Estimates for ideal, clean interfaces

Pnma MgB4(001) on P4/nmm NdOCl(001) / surrogate r²SCAN+rVV10 / interface separation energy: 0.46 J m-2
Ba(110) on ZrSi(111) (FeB structure) / surrogate r²SCAN+rVV10 (remark: this method has passed no lab check, and failed one on pairs that react) / work of interfacial separation per unit area: 1.53 J m-2